Approximate values from a learned model for known or invented materials (not first-principles results):

[ML-r2SCAN+U and HSE06] Ni2FeWO6 (P1): static relative permittivity = 16.7
[ML-r²SCAN] AgAuO3 (C2): static relative permittivity = 13.8
[ML-r²SCAN] rhombohedral zinc metasilicate (#148): static relative permittivity = 12.3
[ML-HSE06] Ca6ZrO8 (Fm-3m): static relative permittivity = 13.1
[ML-HSE06] triclinic C₂H₅N₁₁O₂ (#2): static relative permittivity = 4.22
[ML-r2SCAN and r2SCAN+rVV10] C16H17ClO (P-1): static relative permittivity = 3.69
[ML-r2SCANh] CaZr2O5 (Pnma): static relative permittivity = 17.6
[ML-r²SCAN] monoclinic KNaN₂H₄S₂O₆ (#4): static relative permittivity = 5.08
[ML-r2SCAN+U+rVV10 and HSE06] monoclinic Rb₂WI₆ (#12): static relative permittivity = 8.1
[ML-r2SCAN and r2SCAN+rVV10] tetragonal RbAuO (#139): static relative permittivity = 6.14
[ML-r2SCAN+U] CaMo2O7 (P2/m): static relative permittivity = 6.6
[ML-r2SCAN+U and HSE06] BaCe2O4 (Pnma): static relative permittivity = 23.3
[ML-r2SCAN and r2SCAN+rVV10] orthorhombic K₃Cu₃Nb₂Se₈ (#42): static relative permittivity = 8.6
[ML-r²SCAN] rhombohedral silver metaborate (#167): static relative permittivity = 6.16
[ML-r²SCAN] orthorhombic TaNb₂O₇F (#65): static relative permittivity = 96
[ML-r²SCAN] monoclinic SrZn₂Te₂O₇ (#5): static relative permittivity = 10.3
[ML-r²SCAN] triclinic CuSi₂NiO₆ (#1): static relative permittivity = 7.5
[ML-r2SCAN, with HSE06's ε∞] monoclinic InNbO₃ (#12): static relative permittivity = 45.0
[ML-r²SCAN] Ca3MoO5 (P-1): static relative permittivity = 16.8
[ML-r²SCAN] monoclinic LaZrGeSbO₈ (#4): static relative permittivity = 16.3
[ML-r2SCANh] RbBaPaO4 (I4mm): static relative permittivity = 17.7
[ML-r2SCAN+U and HSE06] BaV(AlO3)2 (I-43m): static relative permittivity = 8.6
[ML-r²SCAN] Ag3P11 (Cm): static relative permittivity = 11.2
[ML-HSE06] rhombohedral Zn₂HfO₄ (#148): static relative permittivity = 9.1
[ML-r²SCAN] tetragonal LiGaB₂O₅ (#123): static relative permittivity = 8.0
[ML-r2SCANh] hexagonal AuAlSe₃ (#169): static relative permittivity = 9.0
[ML-r²SCAN] triclinic C₂₇H₂₇NO₄ (#1): static relative permittivity = 3.75
[ML-HSEsol] trigonal Mg₄CdTe₅ (#156): static relative permittivity = 7.7
[ML-r2SCAN+U+rVV10 and HSE06] monoclinic Pb₂PdO₆ (#12): static relative permittivity = 13.4
[ML-r²SCAN] cubic CaY₂O₄ (#227): static relative permittivity = 12.9
[ML-r2SCAN0] tetragonal Ba₃Hf₂O₇ (#139): static relative permittivity = 26.3
[ML-r²SCAN] Al3BO6 (Pnma): static relative permittivity = 8.9